Approximate values: calculated results with some random noise added.

Result for iron diffusing interstitially in zircon-type HfSiO₄ (q = 0, unpaired electrons: 2), approximate r²SCAN level, migration barrier ΔE_m in all three dimensions (upper limit): about 2.66 eV.
With approximate r²SCAN, the migration barrier ΔE_m in all three dimensions (upper limit) for Cu migration by the vacancy mechanism in ZnO (P63mc, wurtzite, on Zn's site, paired with a vacancy of Zn, charge -2, unpaired electrons: 1) is about 0.85 eV.
Applied to vacancy-assisted diffusion of substitutional arsenic on silicon sites in 4H-SiC (q = -2, unpaired electrons: 1), approximate r²SCAN gives the migration barrier ΔE_m in all three dimensions (upper limit) as 3.56 eV.
Entry for vacancy-assisted diffusion of substitutional phosphorus on silicon sites in 4H-SiC (q = +1) (remark: The program warned of excitonic_instability at the lowest form or on the highest hop, so an electronic state may not be the lowest; At the highest saddle the closed shell isn't the lowest electronic state; If the spin changes on the way, to 2 unpaired electrons, the barrier in r2SCAN could be as low as 5.53 eV; If the spin changes on the way, to 2 unpaired electrons, the barrier in HSE06 could be as low as 6.24 eV): approximate r²SCAN migration barrier ΔE_m in all three dimensions (upper limit) = 7.13 eV.
The approximate r²SCAN migration barrier ΔE_m in all three dimensions (upper limit) for La migration by the interstitial mechanism in Al2O3 (C2/m, θ-phase, charge +3) is about 3.26 eV.
The approximate r²SCAN migration barrier ΔE_m in all three dimensions (upper limit) for tin diffusing interstitially in α-quartz SiO₂ (q = +2) (remark: The lowest form's or the saddle's largest moves, in the smaller cell and then in HSE06, add up to over 0.8 Å, so HSE06's value is less sure) is 1.2 eV.
Using approximate r²SCAN, we find that the migration barrier ΔE_m in all three dimensions (upper limit) for vacancy-assisted diffusion of substitutional carbon on oxygen sites in θ-Al₂O₃ (q = 0) (remark: r2SCAN's barrier changed by +0.39 eV from the smaller supercell to the larger, so it may not be converged in the cell's size) is about 4.71 eV.
Method: approximate r²SCAN; property: migration barrier ΔE_m in all three dimensions (upper limit); structure: silver diffusing interstitially in rutile TiO₂ (q = +2, unpaired electrons: 1) (remark: The test that the top is a first-order saddle didn't settle); value: about 1.13 eV.
The short answer is that the approximate r²SCAN upper bound to the energy barrier for 2D migration in the (2 0 -1) plane for nitrogen diffusing interstitially in β-Ga₂O₃ (q = +3) is 1.67 eV.
Turning to iron diffusing interstitially in AlN (q = 0, unpaired electrons: 2) (remark: 2 of the search's elastic bands or relaxations gave no result, which could hide a lower path), the approximate r²SCAN migration barrier ΔE_m in all three dimensions (upper limit) amounts to 1.7 eV.
We consider Sn migration by the interstitial mechanism in AlN (P63mc, wurtzite, charge 0) (remark: r2SCAN's barrier changed by +0.33 eV from the smaller supercell to the larger, so it may not be converged in the cell's size), for which the approximate r²SCAN migration barrier ΔE_m in all three dimensions (upper limit) is about 2.01 eV.
Method: approximate r²SCAN; property: migration barrier ΔE_m in all three dimensions (upper limit); structure: vacancy-assisted diffusion of substitutional tungsten on nickel sites in orthorhombic NiSi; value: about 2.2 eV.
Based on approximate r²SCAN, the upper bound to the energy barrier for 2D migration in the (2 0 -1) plane for platinum diffusing interstitially in θ-Al₂O₃ (q = +2) is estimated at about 1.96 eV.
Based on approximate r²SCAN, the migration barrier ΔE_m in all three dimensions (upper limit) for vacancy-assisted diffusion of substitutional silicon on aluminum sites in θ-Al₂O₃ (q = -2) is estimated at 4.0 eV.
